Throughout this document, values are a machine-learned model's estimates of what the named functional would produce, not calculations or measurements. Some random noise has been added.

With exchange and correlation described by surrogate r²SCAN+rVV10, the relaxed interfacial work of separation for Ca(111) bonded to bixbyite-type Sc2O3(110) with a sheet density of 5.9e14 B atoms per cm² in between (remark: this method failed a lab check: a work of adhesion's change between two substrates) is about 1.1 J m-2.
According to surrogate DFT-r2SCAN, the segregation energy (energy change on moving the dopant from inside the semiconductor to its most stable interface site) for the Mg_Ge substitutional defect at the Ge(111) face beneath a layer of WGe2 (remark: an idealized interface) equals -1.68 eV.
Here the dopant segregation energy (best interface site relative to the semiconductor interior, negative if the interface is preferred) for the Pt2Ge (Fe2P type)/Si(001) heterointerface hosting interstitial Al (remark: an idealized interface) is given by surrogate DFT-r2SCAN as -3.7 eV.
Estimated dopant segregation energy (best interface site relative to the semiconductor interior, negative if the interface is preferred) for an interstitial Pd atom at an interface site in the a-Ga0.7La0.3O1.5/Si(001) stack (remark: an idealized interface; a learned potential made the glass) (surrogate DFT-r2SCAN): about 0.0 eV.
In the case of the As–Te complex (As_O–Te_O) in anatase titania (I4_1/amd), the E_bind (energy released on pairing) for neutral defects from surrogate DFT-HSE06 is about 2.0 eV.
Modelling an extra Pd atom between lattice sites at the interface of SiGe(001) with an overlayer of ZrMo2 (remark: an idealized interface) with surrogate DFT-r2SCAN, one finds that the segregation energy (final minus initial energy as the dopant leaves the semiconductor interior for the best interface site) is -1.4 eV.
The surrogate DFT-r2SCAN result for the segregation energy (minimum dopant energy over interface sites minus its energy within the semiconductor) of one Au atom in an interstitial position sitting between the CrGe (FeSi type) film and the Si(111) surface (remark: an idealized interface) is -1.8 eV.
With surrogate DFT-HSE06, the binding energy (positive if they attract) (between neutral defects) for a chromium–tungsten defect pair (Cr_i–W_Ge) in diamond-cubic germanium (#227) is 2.7 eV.
